Machine-learning estimates, not calculations

crystal & functional & remark & work of separation [J/m²] \\
\hline
Fm-3m TiN(100) on P4/mbm RbAlF4(100) & surrogate r²SCAN+rVV10 & this method failed a lab check: work of separation & 0.57 \\
Fm-3m DyH2 (110)/Pn-3m Cu2O (110) & surrogate r²SCAN+rVV10 & this method failed a lab check: work of separation & 2.29 \\
F-43m CuI(110) on Pnma SrHfO3(001) & surrogate r²SCAN+rVV10 & - & 0.83 \\
Pm-3m YZn (110)/Im-3m Ir3Ge7 (110) & surrogate r²SCAN+rVV10 & - & 2.95 \\